At the ML-HSE06 on a learned potential's paths level, silver vacancy (V_Ag) diffusion in triclinic AgScW2O8 (space group P1, triclinic) (ion charge: 2, path: the easiest) shows a migration energy ΔE_m of 1.2 eV.

At the ML-HSE06 on a learned potential's paths level, oxygen vacancy (V_O) diffusion in monoclinic La2O(GeN2)2 (space group C2/c, monoclinic) (ion charge: -2, path: the easiest) shows a migration energy ΔE_m of 1.3 eV.

At the ML-r²SCAN on a learned potential's paths level, carbon vacancy (V_C) diffusion in monoclinic zirconium dicarbonate (space group C2/c, monoclinic) (ion charge: 1, path: the easiest) shows a migration energy ΔE_m of 1.7 eV.

According to ML-HSE06 on a learned potential's paths, sulfur vacancy (V_S) diffusion in orthorhombic diantimony trisulfide (space group Pnma, orthorhombic) (ion charge: -2, path: the easiest) has a migration energy ΔE_m of 0.6 eV.

At the ML-r²SCAN+U on a learned potential's paths level, mercury vacancy (V_Hg) diffusion in monoclinic mercuric molybdate (space group P2/c, monoclinic) (ion charge: 2, path: the easiest) shows a migration energy ΔE_m of 1.1 eV.

At the ML-r²SCAN+rVV10 on a learned potential's paths level, migration of the antimony interstitial in tetragonal In2AlSb3 (space group I-4m2, tetragonal) (path: the easiest) shows a migration energy ΔE_m of 0.3 eV.

According to ML-r²SCAN on a learned potential's paths, migration of the silicon interstitial in tetragonal SrAl3Si (space group I4mm, tetragonal) (path: the easiest) has a migration energy ΔE_m of 0.6 eV.

At the ML-r²SCAN on a learned potential's paths level, arsenic vacancy (V_As) diffusion in tetragonal hafnium diarsenide (space group I4_1/amd, tetragonal) (path: the easiest) shows a migration energy ΔE_m of 0.6 eV.

According to ML-r²SCAN on a learned potential's paths, yttrium vacancy (V_Y) diffusion in hexagonal CaY2Si6 (space group P6/mmm, hexagonal) (path: the easiest) has a migration energy ΔE_m of 1.7 eV.

At the ML-r²SCAN on a learned potential's paths level, oxygen vacancy (V_O) diffusion in orthorhombic CsOsTaO6 (space group Imma, orthorhombic) (path: the easiest) shows a migration energy ΔE_m of 1.1 eV.

According to ML-r²SCAN+U on a learned potential's paths, migration of the oxygen interstitial in orthorhombic Mn2ScO5 (space group Pbam, orthorhombic) (ion charge: -2, path: the easiest) has a migration energy ΔE_m of 0.8 eV.

According to ML-r²SCAN on a learned potential's paths, migration of the platinum interstitial in orthorhombic Fe6Pd5Pt (space group Immm, orthorhombic) (path: the easiest) has a migration energy ΔE_m of 0.7 eV.

According to ML-r²SCAN on a learned potential's paths, molybdenum vacancy (V_Mo) diffusion in trigonal molybdenum hemicarbide (space group P-3m1, trigonal) (path: the easiest) has a migration energy ΔE_m of 2.4 eV.

At the ML-HSE06 on a learned potential's paths level, indium vacancy (V_In) diffusion in orthorhombic diindium trisulfide (space group Fddd, orthorhombic) (ion charge: 3, path: the easiest) shows a migration energy ΔE_m of 1.0 eV.

At the ML-HSE06 on a learned potential's paths level, bromine vacancy (V_Br) diffusion in hexagonal Ra4OBr6 (space group P6_3mc, hexagonal) (ion charge: -1, path: the easiest) shows a migration energy ΔE_m of 0.4 eV.

According to ML-HSE06 on a learned potential's paths, oxygen vacancy (V_O) diffusion in monoclinic Na2LuWO4(PO4) (space group P2_1/c, monoclinic) (ion charge: -2, path: the easiest) has a migration energy ΔE_m of 0.7 eV.

According to ML-HSE06 on a learned potential's paths, migration of the lithium interstitial in monoclinic LiVGe2O6 (space group C2/c, monoclinic) (ion charge: 1, path: the easiest) has a migration energy ΔE_m of 0.5 eV.

At the ML-HSE06 on a learned potential's paths level, migration of the beryllium interstitial in rhombohedral Be3In2Ga4Te12 (space group R-3, rhombohedral) (ion charge: 2, path: the easiest) shows a migration energy ΔE_m of 0.7 eV.

According to ML-HSE06 on a learned potential's paths, migration of the fluorine interstitial in rhombohedral Cs6PbF8 (space group R-3, rhombohedral) (ion charge: -1, path: the easiest) has a migration energy ΔE_m of 0.5 eV.

According to ML-HSE06 on a learned potential's paths, zinc vacancy (V_Zn) diffusion in cubic zinc indate (space group Fd-3m, cubic) (ion charge: 2, path: the easiest) has a migration energy ΔE_m of 1.2 eV.

According to ML-r²SCAN+rVV10 on a learned potential's paths, migration of the copper interstitial in orthorhombic BaDyCuTe3 (space group Cmcm, orthorhombic) (ion charge: 1, path: the easiest) has a migration energy ΔE_m of 0.7 eV.

At the ML-r²SCAN on a learned potential's paths level, yttrium vacancy (v_Y) diffusion in tetragonal YVS4 (space group I4_1/amd, tetragonal) (ion charge: 3, path: the easiest) shows a migration energy ΔE_m of 1.6 eV.

At the ML-r²SCAN on a learned potential's paths level, migration of the tin interstitial in tetragonal ordered Co3Sn0.5Ge0.5 (space group P4/mmm, tetragonal) (path: the easiest) shows a migration energy ΔE_m of 0.5 eV.

According to ML-HSE06 on a learned potential's paths, migration of the lithium interstitial in cubic lithium boronitride (space group Pm-3m, cubic) (ion charge: 1, path: the easiest) has a migration energy ΔE_m of 0.4 eV.